Machine-learning estimates.

We ran ML-r2SCAN+rVV10 on a-Si0.55Mg0.21B0.17Ge0.07Ox (remark: a learned potential made the glass) and found that its material density is 2.51 g/cm3.
We ran ML-DFT (r2SCAN) on Ni0.71Zr0.17Hf0.12 metallic glass (remark: a learned potential made the glass) and found that its material density is 9.62 g/cm3.
When a-Ge0.36Se0.36S0.21As0.07 is calculated with ML-r2SCAN+rVV10 (remark: a learned potential made the glass), the material density is 4.03 g/cm3.
When amorphous Ta77P23 is calculated with ML-DFT (r2SCAN) (remark: a learned potential made the glass), the material density is 14.41 g/cm3.
We ran ML-r2SCAN+rVV10 on amorphous phosphorus oxynitride (PO1.198N0.868) (remark: a learned potential made the glass) and found that its material density is 2.80 g/cm3.
We ran ML-r2SCAN+rVV10 on a-Si0.45B0.29Ta0.13Al0.13Ox (remark: a learned potential made the glass) and found that its material density is 2.95 g/cm3.
When amorphous boron indium oxide (In/(B+In) = 0.08) is calculated with ML-r2SCAN+rVV10 (remark: a learned potential made the glass), the material density is 2.33 g/cm3.
We ran ML-r2SCAN+rVV10 on a-Sn0.59Zn0.22Hf0.13In0.06Ox (remark: a learned potential made the glass) and found that its material density is 6.88 g/cm3.
We ran ML-DFT (r2SCAN) on Ta0.57Nb0.26Y0.11Pd0.06 metallic glass (remark: a learned potential made the glass) and found that its material density is 12.19 g/cm3.
We ran ML-r2SCAN+rVV10 on a-HfZrSiOx (Hf:Zr:Si = 40:36:24) (remark: a learned potential made the glass) and found that its material density is 6.27 g/cm3.
When amorphous Sb57Ge10S33 is calculated with ML-r2SCAN+rVV10 (remark: a learned potential made the glass), the material density is 4.99 g/cm3.
We ran ML-DFT (r2SCAN) on Al0.85B0.15 metallic glass (remark: a learned potential made the glass) and found that its material density is 3.43 g/cm3.